Estimates, from a fitted model

# ML-estimated ΔH_f [eV/atom]; ML-estimated atomic volume [Å^3]
lanthanum sulfide (La3S5) | -2.42, 24.6
mercury chromium oxide (Hg2CrO4) [Pnma] | -1.29, 15.57
CaMg | -0.11, 32.0
lithium thulium hydride (LiTmH4) | -0.57, 9.21
copper tin lead fluoride (CuSn3Pb3F14) | -2.34, 15.90
Pb2SeO4F2 | -1.47, 15.36
cesium hexabromoselenate(IV) (Cs2SeBr6) | -1.08, 34.1
Tb2CeSb2As | -1.37, 28.8
Li2TlCdCl5 | -1.56, 24.4
Ba5O3 | -2.13, 37.5
rubidium cobalt oxide (RbCoO2) [C2/c] | -1.48, 16.43
NaPS3 | -0.71, 23.3
TbOF | -4.21, 13.45
intermetallic AgSn | -0.01, 22.2
EuSi | -0.72, 25.3
AlFO | -3.73, 9.65
potassium sodium silver fluoride (K2Na2AgF5) | -2.57, 15.73
MnH2SeO5 | -1.24, 11.11
rubidium silver sulfide (RbAgS) | -0.79, 27.3
tantalum sulfide (Ta2S3) | -1.17, 17.50
Zr0.9Y0.1O1.926 | -3.80, 11.64
Mg2Cd5S7 | -1.03, 24.2
GdPt4 [Cmmm] | -0.70, 17.60
lithium neodymium chromium oxide (Li3Nd3Cr2O9) | -2.97, 11.49